Compound  Symmetry  Theory  Result
C1 Hf3 Lu3 N5 Zr1  C2/m  ML-DFT-r2SCAN  ε_2 at 2 eV excluding the intraband (Drude) term 8.1
cesium bismuth fluoride Cs₃Bi₂F₉  P-3m1  ML-r2SCAN+rVV10  predicted energy gap including spin-orbit interaction 3.55 eV
CoRh2Pt5  Fmmm  ML-DFT-r2SCAN  reflectance at 450 nm 70.4 %
C₈H₈NO₉Nd  R-3  ML-r2SCAN+rVV10  C33 55 GPa
B1 Sb2 Y6  Fm-3m  ML-DFT-r2SCAN  DOS(E_F) 0.69 per eV per atom
lithium nickel oxide Li₅Ni₉O₁₆  P2/m  ML-DFT-r2SCAN  E(lowest non-FM order) − E(FM) -13 meV per magnetic atom
Sr2CaIrO6  Fm-3m  ML-DFT-r2SCAN  T_MFA 193 K
calcium rhodium germanide CaRhGe₂  Pnma  ML-DFT-r2SCAN  L* (CIELAB colour) 74.9
lanthanum niobium gold silicide La₂NbAu₃Si₄  P-4m2  ML-DFT-r2SCAN  C33 178 GPa
calcium scandium nickel phosphide Ca₂Sc₄Ni₃P₆  P6₃/mmc  ML-DFT-r2SCAN  ε_1 at 633 nm 6.6
barium magnesium tantalum oxide (Ba₃MgTa₂O₉)  P-3m1  ML-DFT-r2SCAN  ν of the strongest IR band 196 cm^-1
Al1 Ce7 In1 W2 Zr1  P3m1  ML-DFT-r2SCAN  ε_2 at 1 eV excluding the intraband (Drude) term 50.1